PbSe (100)/Cu$_2$O (110) / ML-r²SCAN+rVV10 with HSE06 band edges / valence offset (film less substrate): 0.28 eV
Cs$_2$HgO$_2$ (101)/MoSe$_2$ (0001) / ML-r²SCAN+rVV10 with HSE06 band edges / valence offset (film less substrate): 0.41 eV
WO$_3$ (001)/trigonal La$_2$O$_3$ (0001) / ML-r²SCAN+rVV10 with HSE06 band edges / valence offset (film less substrate): -1.59 eV
non-crystalline Hf$_{0.48}$Zr$_{0.4}$Nb$_{0.12}$O$_{1.185}$N$_{0.584}$ / ML-r²SCAN+rVV10 (remark: a learned potential made the glass) / formation energy: -2.92 eV/atom
InP$_{0.375}$As$_{0.625}$/In$_{0.625}$Ga$_{0.375}$As$_{0.5}$P$_{0.5}$ heterojunction on InAs(001) / ML-HSE06 with spin–orbit coupling (remark: this method failed a lab check) / electron barrier from the first layer into the second: 0.10 eV
β-In$_{0.5}$Al$_{1.5}$O$_3$/β-In$_{0.25}$Al$_{0.75}$GaO$_3$ heterojunction on β-Ga$_2$O$_3$(−201) / an ML model of a dielectric-dependent hybrid with spin–orbit coupling (remark: this method failed a lab check) / electron barrier from the first layer into the second: -0.49 eV
trigonal B$_4$Te$_3$S$_3$(0001) surface (space group P31m, #157) / ML-r²SCAN+rVV10 / ionization energy: 5.02 eV
orthorhombic Ga$_8$O$_7$Cl$_8$ (space group Cmm2, #35) / ML-r²SCAN+rVV10 / bulk modulus: 40.3 GPa
hexagonal ScAl$_2$Ag$_3$ intermetallic (space group P6/mmm, #191) / ML-DFT-r2SCAN / plasma frequency: 4.86 eV
orthorhombic Bi$_3$SnMgRb$_4$K (space group Pbcm, #57), temperature: 300 / ML-DFT-r2SCAN / mean lattice thermal conductivity with one isotope of each element at 300 K by the Boltzmann equation in r2SCAN: 0.36 W/(m K)
triclinic BiNpO$_6$H$_2$(011) surface (space group P-1, #2), from the bulk band edges / ML-DFT-HSE06 / ionization energy: 7.03 eV
non-crystalline 70.3SnO$_2$–19.8GeO$_2$–9.9La$_2$O$_3$ (mol%) / ML-r²SCAN+rVV10 (remark: a learned potential made the glass) / Young's modulus: 104 GPa
trigonal BSeF(10-12) surface (space group P3m1, #156), from the bulk band edges / ML-DFT-HSE06 / ionization energy: 7.10 eV
In0.9375Ga0.0625As/InAs0.8125Sb0.1875 on AlSb(001) / ML-HSE06 with spin–orbit coupling (remark: this method failed a lab check) / hole barrier from the first layer into the second: -0.11 eV
SiGe$_3$–a-Dy$_{0.8}$Zn$_{0.2}$O$_{1.4}$ interface / ML-r²SCAN with hybrid band edges (remark: a learned potential made the glass; this method failed a lab check; 4f levels left out) / electron barrier: 1.85 eV
trigonal LiCdFeF$_6$ (lithium cadmium iron fluoride) (space group P-31c, #163) / ML-DFT-r2SCAN / hole mass: 5.3 m_e
interface between Tl (0001) and NbSi$_2$ (11−21) / ML-r²SCAN+rVV10 (remark: this method failed a lab check) / work of separation: 1.35 J/m²
monoclinic CoSbO$_4$ (space group C2/c, #15), O interstitial, growth conditions most conducive to defect formation / ML-r²SCAN with HSE06 band edges (remark: further charges may be stable) / formation energy with Fermi level in mid gap: 2.80 eV
crystalline AgIr/a-HfO$_2$ stack, with 4.5 O/nm² at the interface / ML-DFT-r2SCAN (remark: a learned potential made the glass) / unrelaxed work of separation: 2.30 J/m²
C6H10N2O4 (space group Ibam) / ML-r²SCAN and r²SCAN+rVV10 / static dielectric constant: 4.08
monoclinic Ga$_3$Cd$_5$Zn$_2$Sb$_3$S$_7$ (space group C2/c, #15) / ML-DFT-r2SCAN / electronic permittivity by r2SCAN: 8.1
orthorhombic MgAl$_2$S$_4$ (magnesium aluminum sulfide) (space group Pnma, #62), (011) surface, from the bulk band edges / ML-r²SCAN+rVV10 / ionization energy: 7.37 eV
ZrCu$_5$/6H-SiC (000-1) interface / ML-DFT-r2SCAN / interface energy: 1.38 J/m²
triclinic TiB$_4$O$_2$N$_4$ (space group P-1, #2) / ML-r²SCAN+rVV10 / bulk modulus: 102 GPa
orthorhombic LiNi$_2$GaO$_4$ (lithium nickel gallium oxide) (space group Cmmm, #65) / ML-r²SCAN+U / estimated band gap: 3.42 eV
triclinic AsRuCO$_2$F$_9$ (space group P1, #1) / ML-r²SCAN+rVV10 / hole mass: 28.5 m_e
Au$_3$Ta/a-SiO$_2$ stack / ML-DFT-r2SCAN (remark: a learned potential made the glass; this method failed a lab check) / effective work function: 4.48 eV
non-crystalline 63.9In$_2$O$_3$–24.6SiO$_2$–11.5SnO$_2$ (mol%) / ML-DFT-r2SCAN (remark: a learned potential made the glass) / static dielectric constant: 14.3
C11H9F3RhS (space group P-1) / ML-r²SCAN+rVV10 / estimated band gap: 1.63 eV
Li/6H-SiC (000-1) interface / ML-DFT-r2SCAN / interface energy: 1.15 J/m²
Bi4Te5 (space group P-3m1) / ML-r²SCAN+rVV10 / estimated band gap: 0.00 eV
rhombohedral Y$_6$MoO$_{12}$ (yttrium molybdenum oxide) (space group R-3, #148), substitutional Mn impurity at the Mo site / ML-r²SCAN with HSE06 band edges (remark: further charges may be stable) / transition level above valence band (0/-1): 1.00 eV